Approximate values from a learned model for known or invented materials (not simulated directly):

[ML-r²SCAN] Ti4Zn3Ga (space group R-3m): plasma frequency = 3.0 eV
[ML-r²SCAN] Sr₃CaRh (space group C2/m, No. 12): plasma frequency = 2.3 eV
[ML-r²SCAN] Zr₉Cu₁₅AgSn₂S (space group Fm-3m, No. 225): plasma frequency = 2.2 eV
[ML-r²SCAN] Ba2Sn3GePd2 (space group I4/mmm): plasma frequency = 3.9 eV
[ML-r²SCAN] Yb₂₁Ti₃Al₇Cu₄ (space group Amm2, No. 38): plasma frequency = 1.2 eV
[ML-r²SCAN] Tb₃Au₂Ga₉ (space group Immm, No. 71): plasma frequency = 3.7 eV
[an ML model of the bands' velocities (r2SCAN, with PBEsol's spin-orbit correction)] CaHg (space group Pm-3m, No. 221): r2SCAN plasma frequency = 6.4 eV
[ML-r²SCAN] Cu₃Au₄ (space group I4/mmm, No. 139): plasma frequency = 8.0 eV
[ML-r²SCAN] TiCu₃Si₃ (space group P3m1, No. 156): plasma frequency = 3.7 eV
[ML-r²SCAN] ordered Ba₀.₇₅Ca₀.₂₅Ge₆ (space group P4/mmm, No. 123): plasma frequency = 4.0 eV
[ML-r²SCAN] Y₂PdPt (space group R3, No. 146): plasma frequency = 3.0 eV
[an ML model of the bands' velocities (r2SCAN, with PBEsol's spin-orbit correction)] Hf3GdO (space group Cmcm): r2SCAN plasma frequency = 2.6 eV